Formula  Symmetry  Case  Method  Remark  Result
two-layer SrP2S6 slab  -  -  ML-r²SCAN+rVV10  this method failed a lab check  interlayer separation energy 0.236 J/m^2
Ca2MoPd  P4/mmm, No. 123  (110) slab  ML-r²SCAN  -  surface energy σ 0.71 J/m^2
FrTlH  R-3m  -  ML-HSE06  -  predicted band gap Eg 0.25 eV
Cs2GaSb2  Cmcm, No. 63  (010) slab, from the bulk band edges  ML-HSE06  -  ionization potential (IP) 2.59 eV